These calculated values have been blurred a little, so none is exact.

The approximate r²SCAN value of the segregation energy (from the interior of GaN) for the B-for-Al or B-for-Ga substitution at the heterointerface of Al0.25Ga0.75N on (0001)-oriented GaN (areal density 2.85 × 10¹⁴ cm⁻²) is about -0.15 eV.
The approximate HSE functional places the metastable transition level above valence band (-1/-2) for Zr vacancy in monoclinic ZrO2 (P21/c) (remark: the host may rearrange around v_Zr(-1); v_Zr can rearrange into a lower defect) at about 1.95 eV.
Approximate r2SCAN+rVV10 with HSE06 band edges valence offset (film less substrate) for cubic GaAs(110) grown on hexagonal InN(11-20): about 0.7 eV.
Evaluating the electron barrier from the lower sheet into the upper for LaOBr/MoSTe bilayer with approximate r2SCAN+rVV10 with HSE06 band edges gives 1.22 eV.
Here the metastable transition level above valence band (+1/0) for Cd on Ga's site next to a vacancy of P in zinc-blende GaP (F-43m) is given by approximate r²SCAN as about 0.45 eV.
For the complex formed by a Si antisite on the Hf site and P replacing Si in HfSiO4 (I41/amd), we find the approximate HSE metastable transition level above valence band (-2/-3) to be 5.5 eV.
For P42/nmc Zn3P2(101) on P63/mmc YSF(0001), the valence offset (film less substrate) expected from approximate r2SCAN+rVV10 with HSE06 band edges is about 2.33 eV.
Here the migration barrier (in all three dimensions) for diffusion of interstitial As in zinc-blende ZnTe (F-43m, q=+1) is given by approximate HSE as 1.1 eV.
The approximate HSE prediction for the binding energy (positive if they attract) (between neutral defects) of the complex formed by an O vacancy and Zr replacing La in hexagonal La2O3 (P-3m1) (remark: a level of Zr_La(0) may be missing) is about 0.36 eV.
Our approximate r2SCAN (Ansatz, on a learned potential's structure, mesh ang: 32) estimate of the segregation energy per defect for a Σ5(310) grain boundary in Cu, second form, with C in hole 2 is about -0.42 eV.
In this work, the segregation energy (from the interior of In0.5Ga0.5As) for Zn substituting for Al, Ga or In at the In0.5Al0.5As/In0.5Ga0.5As(001) interface (areal density 1.44 × 10¹⁴ cm⁻²) at the approximate r²SCAN level is about 0.03 eV.
The migration barrier (within the (0 0 1) plane) obtained with approximate HSE for diffusion of interstitial Sb in hexagonal BN (P63/mmc, q=+1, unpaired electrons: 2) is about 0.01 eV.
The approximate HSE functional places the binding energy (positive if they attract) (Fermi level at the conduction band's bottom) for F on O's site next to interstitial H in theta-Al2O3 (C2/m) at about -0.37 eV.
Next is the complex formed by Si replacing In and Ge replacing In in bixbyite In2O3 (Ia-3), where approximate HSE puts the binding energy (positive if they attract) (between neutral defects) at about 0.59 eV.
Within approximate HSE, the binding energy (positive if they attract) (between neutral defects) for the complex formed by a Ga vacancy and O replacing P in zinc-blende GaP (F-43m) (remark: v_Ga can rearrange into a lower defect) comes to about 2.6 eV.
For P on C's site next to P on C's site in C (Fd-3m), the lowest energy found relative to the nearest pair (charge +2, 3.56 Å apart) at the approximate r²SCAN level of theory is -2.19 eV.
Within the approximate HSE approximation, the metastable transition level below conduction band (-1/-2) for the complex formed by an O vacancy and B replacing Be in wurtzite BeO (P63mc) (remark: B_Be–v_O can rearrange into a lower defect) takes the value 1.80 eV.
For As substituting for Ge or Si at the Si/Si0.75Ge0.25(001) interface (areal density 1.66 × 10¹⁴ cm⁻²) (remark: the alloy is an ordered stand-in), the segregation energy (from the interior of Si0.75Ge0.25) expected from approximate r²SCAN is 0.02 eV.
